Machine-learning estimates, not calculations

silicon, As on Si's site next to interstitial Fe; ML-predicted HSE06; defect-pair binding energy for As_Si(+1) + Fe_i(0) + e⁻ → As_Si–Fe_i(0): 0.09 eV
4H-SiC, P_C substitution next to a vacant C site; ML-predicted HSE06 (remark: shallow levels aren't counted); (+1/0) level measured from the valence band maximum: 2.06 eV
C (space group Fd-3m), N atom at an interstitial site beside a P atom occupying a C site; estimated HSE06; binding energy when E_F lies at the valence band's top: -0.98 eV
zinc-blende ZnS (space group F-43m), interstitial K next to interstitial K; ML-HSE06; binding energy (attraction positive) for K_i(+1) + K_i(+1) → K_i–K_i(+2): -0.22 eV
polar orthorhombic HfO2, I at a site normally held by O next to one F atom in an interstitial position; ML-estimated HSE06; binding energy (positive if they attract) (Fermi level at the conduction band's bottom): 0.63 eV
wurtzite GaN, single Cl interstitial directly beside one Ge atom in place of a host Ga atom; ML-estimated HSE06; Fermi-level-dependent binding energy at the valence band's top: -0.51 eV
wurtzite AlN (space group P63mc), Na on the Al site paired with a Zr atom occupying an Al site; estimated HSE06 (remark: shallow levels aren't counted); 0/-1 thermodynamic level (from VBM): 1.24 eV
beta-Si3N4 (space group P63/m), 1NN complex of B substituting for Si with a single C atom replacing Si; ML-HSE06; pair binding energy at total charge -3: -0.6 eV
MgO (space group Fm-3m), one Be atom in an interstitial position immediately neighbouring N on the O sublattice; surrogate HSE06 (remark: shallow levels aren't counted); E(+1/-1) − E_VBM: 6.28 eV
cubic BN, N_B-V_B complex; ML-predicted HSE06; binding energy associated with N_B(0) + v_B(-3) → N_B–v_B(-3): 0.66 eV
β-Ga2O3 (space group C2/m), 1NN complex of N on the O sublattice with a single Al atom replacing Ga; ML-estimated HSE06; binding energy of the neutral pair: -0.21 eV
bulk 2H-WSe2, Zr_i [+1]; ML-r2SCAN; kinetic barrier to long-range diffusion: 1.79 eV
HfZrO4 (space group Pc), complex of substitutional Ga on the Hf site and substitutional P on the O site at nearest-neighbour separation, an ordered alloy; estimated HSE06; charge-conserving binding energy for Ga_Hf(-1) + P_O(+5) → Ga_Hf–P_O(+4): 2.97 eV
bixbyite In2O3, Li_In-N_O complex; ML-HSE06; complex binding energy, Li_In(-2) + N_O(+2) → Li_In–N_O(0): 2.61 eV
θ-Al2O3 (space group C2/m), substitutional Se on the O sublattice beside a La atom occupying an Al site; ML-predicted HSE06; neutral-state association energy: 0.25 eV
2H-MoS2 (space group P63/mmc), N_S substitution next to substitutional Sb on the Mo sublattice; ML-predicted HSE06; binding energy of the pair in charge state -2: -0.34 eV
monoclinic ZrO2 (space group P21/c), Sr on the Zr site beside a Re_Zr substitution; ML-estimated HSE06; pair binding energy (Re_Zr(-1) + Sr_Zr(-2) → Re_Zr–Sr_Zr(-3)): -0.14 eV
wurtzite BeO, Nb interstitial in charge state +3; ML-estimated r2SCAN; migration barrier: 2 eV
In0.5Ga0.5As, with In and Ga in alternate (001) planes (the real alloy is mostly random), Zr in place of one In atom beside substitutional Y on the Ga sublattice; ML-estimated HSE06; binding energy of the complex formed via Y_Ga(0) + Zr_In(+1) → Y_Ga–Zr_In(+1): 0.04 eV
TiO2 (space group P42/mnm), Fe migration by the interstitial mechanism, rutile, charge 0; ML-r2SCAN; migration energy: 0.7 eV
alpha-quartz SiO2 (space group P3221), Te at a site normally held by O and the Sn-on-Si substitution side by side; ML-estimated HSE06; binding energy associated with Sn_Si(0) + Te_O(+2) + 2 h⁺ → Sn_Si–Te_O(+4): 2.17 eV
Cu2O (space group Pn-3m), Hf migration by the interstitial mechanism, cuprite, charge +3; estimated r2SCAN; kinetic barrier to long-range diffusion: 1.03 eV
zinc-blende InP, interstitial Bi atom in charge state -1; surrogate r2SCAN; hopping barrier for long-range diffusion: 0.95 eV
rutile SnO2, nearest-neighbour configuration of P occupying one Sn site and the Cr interstitial; ML-predicted HSE06 (remark: shallow levels aren't counted); ε(+2/+1) − E_V: 2.17 eV
hexagonal La2O3, nearest-neighbour pair of a single Sr atom replacing La and C occupying one La site; estimated HSE06; association energy for C_La(-3) + Sr_La(-1) → C_La–Sr_La(-4): -0.05 eV
zinc-blende GaAs (space group F-43m), As on Ga's site next to Ca on Ga's site; surrogate HSE06 (remark: shallow levels aren't counted); location of ε(+1/0) above the valence band edge: 0.79 eV